Machine-learning estimates, not calculations

Q: What does ML-predicted r2SCAN+rVV10 give for body-centered tetragonal In(110) on an orthorhombic Pd3Te2(110) substrate?
A: The separation work is 1.8 J m-2.

Task: estimate the ML-predicted r2SCAN+rVV10 result for fcc Au(110) on a cubic CdS(111)A substrate (remark: this method failed a lab check: work of separation).
Answer: separation work 1.3 J m-2

Q: What does ML-predicted r2SCAN+rVV10 give for face-centered cubic Ni(111) on an α-Ti3AlC2(0001) substrate?
A: The separation work is 5.3 J m-2.

Task: estimate the ML-predicted r2SCAN+rVV10 result for TaN(11-20) [P-62m] on a cubic ScAuSn(100) substrate (remark: this method failed a lab check: work of separation).
Answer: separation work 2 J m-2

Q: What does ML-predicted r2SCAN+rVV10 give for tetragonal TiAlN2(110) [rock salt (100)] on a hexagonal YGa2(11-20) substrate?
A: The separation work is 1.3 J m-2.

Q: What does ML-predicted r2SCAN+rVV10 give for cubic CsBr(100) on a chalcopyrite MgGeAs2(001) substrate?
A: The separation work is 0.8 J m-2.

Q: What does ML-predicted r2SCAN+rVV10 give for TiAl(101) on W5Si3(101) (W5Si3 structure) (remark: this method has passed no lab check, and failed one on pairs that react)?
A: The ideal work of separation (W_sep) is 4 J m-2.

Q: What does ML-predicted r2SCAN+rVV10 give for tetragonal K2MgH4(001) on a tetragonal MgSiAs2(001) substrate?
A: The separation work is 0.8 J m-2.

Task: estimate the ML-predicted r2SCAN+rVV10 result for MAX-phase Ti2GaN(0001) on an orthorhombic PtSi(100) substrate.
Answer: separation work 4.5 J m-2

Task: estimate the ML-predicted r2SCAN+rVV10 result for tetragonal TiAl3(001) on a L12 VIr3(100) substrate.
Answer: separation work 6.5 J m-2

Task: estimate the ML-predicted r2SCAN+rVV10 result for α-Ga(001) on a rhombohedral KYS2(10-14) substrate (remark: this method failed a lab check: work of separation).
Answer: separation work 0.6 J m-2

Q: What does ML-predicted r2SCAN+rVV10 give for α-Ta(110) on a tetragonal Ba2Nb5O9(001) substrate?
A: The separation work is 2.4 J m-2.

Task: estimate the ML-predicted r2SCAN+rVV10 result for cubic LaPt2(100) on an orthorhombic CuSbS2(001) substrate (remark: this method failed a lab check: work of separation).
Answer: separation work 2.3 J m-2

Q: What does ML-predicted r2SCAN+rVV10 give for tetragonal Mo5Si3(110) on an α2-Ti3Al(10-10) substrate?
A: The separation work is 4.3 J m-2.

Task: estimate the ML-predicted r2SCAN+rVV10 result for I41/amd BaCu2O2(001) on Cmcm Sr2Ta2O7(010).
Answer: separation work 0.9 J m-2

Q: What does ML-predicted r2SCAN+rVV10 give for P21/c As2S3(010) on P63/mmc WS2(0001)?
A: The separation work is 0.3 J m-2.

Q: What does ML-predicted r2SCAN+rVV10 give for Be(0001)/Mo2C(111) (remark: this method has passed no lab check, and failed one on pairs that react)?
A: The ideal work of separation (W_sep) is 3.1 J m-2.

Task: estimate the ML-predicted r2SCAN+rVV10 result for cubic PtAl(110) on a cubic Ca3BiN(110) substrate (remark: this method failed a lab check: work of separation).
Answer: separation work 2.3 J m-2

Q: What does ML-predicted r2SCAN+rVV10 give for tetragonal TiGa3(112) on a rock-salt KF(100) substrate (remark: this method failed a lab check: work of separation)?
A: The separation work is 0.6 J m-2.

Task: estimate the ML-predicted r2SCAN+rVV10 result for I4/mmm MoSi2(001) on Fm-3m BaTe(100) (remark: this method failed a lab check: work of separation).
Answer: separation work 0.8 J m-2

Task: estimate the ML-predicted r2SCAN+rVV10 result for tetragonal ZnGa2Se4(001) on a cubic Ge(100) substrate.
Answer: separation work 1.5 J m-2

Task: estimate the ML-predicted r2SCAN+rVV10 result for C15 MgCu2(110) on a cubic NaBr(100) substrate (remark: this method failed a lab check: work of separation).
Answer: separation work 0.6 J m-2

Task: estimate the ML-predicted r2SCAN+rVV10 result for cubic YIr2(111) on a γ′-Cu3Al(100) substrate.
Answer: separation work 3.4 J m-2

Q: What does ML-predicted r2SCAN+rVV10 give for NaCl-type ThGe(100) on an orthorhombic KAuO2(010) substrate (remark: this method failed a lab check: work of separation)?
A: The separation work is 0.3 J m-2.